# Surrogate-model predictions for materials that may not exist (not calculations)

AlAs1−xPx (x = 0.25)/Ge (substrate: GaSb(110)) was studied in ML-HSE06 + spin-orbit coupling (remark: this method failed a lab check), where its electron barrier from the first layer into the second equals -0.62 eV. Within ML-r²SCAN+U, with HSE06's ε∞, Al2V3AsO4F6 (P-1) is found to have a static permittivity of 9.5. Within ML-r²SCAN+rVV10, amorphous GeAsS (atomic ratio Ge:As:S = 45:34:21) (remark: a learned potential made the glass) is found to have a formation energy of 0.01 eV/atom. KLiYbErGe2O8 (P2/c) was studied in ML-HSE, where its electronic permittivity equals 2.96.